Neural-network predictions for real and hypothetical materials

We ran ML-r2SCAN meta-GGA on tetragonal Y2Pd3PtSi4 [P-4m2] and found that its Drude plasma energy ħΩ_p is 5.09 eV. We ran ML-r²SCAN+rVV10 on amorphous P2O5-doped MgO (17.6 mol% P2O5) (remark: a learned potential made the glass) and found that its mass density (ρ) is 2.97 g/cm3.